Estimated by a model fitted to DFT

estimated r2SCAN+rVV10 predicts that Pm-3m FeRh(110) on P63mc CuI(11-20) (remark: this method failed a lab check: work of separation) has a work of separation of 1.22 J/m². estimated r2SCAN+rVV10 gives SrHg(111) [Pm$\bar{3}$m]/HfRu(100) [Pm$\bar{3}$m] a work of separation of 2.52 J/m². estimated r2SCAN+rVV10 gives MoP(0001) [P$\bar{6}$m2]/RbPrSe$_{2}$(0001) [R$\bar{3}$m] (remark: this method failed a lab check: work of separation) a work of separation of 0.66 J/m². estimated r2SCAN+rVV10 predicts that YSF(0001) [P6$_{3}$/mmc]/RbLuSe$_{2}$(0001) [R$\bar{3}$m] has a work of separation of 1.05 J/m². estimated r2SCAN+rVV10 predicts that LiAlO$_{2}$(100) with a Ce(111) overlayer (remark: this method failed a lab check: a work of adhesion's change between two substrates) has a work of separation of 0.63 J/m². estimated r2SCAN+rVV10 predicts that AcOCl(001) [P4/nmm]/ZnTe(110) [F$\bar{4}$3m] has a work of separation of 0.33 J/m². estimated r2SCAN+rVV10 predicts that PtSi(011) [Pnma]/Fe(110) [Im$\bar{3}$m] has a work of separation of 3.36 J/m². estimated r2SCAN+rVV10 gives P-3m1 ZrTe2(0001) on Im-3m Na(110) a work of separation of 1 J/m². estimated r2SCAN+rVV10 predicts that Al-terminated Ta$_{2}$AlC(0001) with a Ca(001) overlayer (remark: this method has passed no lab check, and failed one on pairs that react) has a work of separation of 1.83 J/m². estimated r2SCAN+rVV10 gives CdSnAs$_{2}$(110) [I$\bar{4}$2d]/ZnCl$_{2}$(010) [Pna2$_{1}$] a work of separation of 0.57 J/m². estimated r2SCAN+rVV10 predicts that Pm-3m ScRh3(111) on P-3m1 TiTe2(0001) has a work of separation of 1.85 J/m². estimated r2SCAN+rVV10 predicts that NdCd(111) [Pm$\bar{3}$m]/Nb$_{4}$AlC$_{3}$(0001) [P6$_{3}$/mmc] has a work of separation of 3.06 J/m².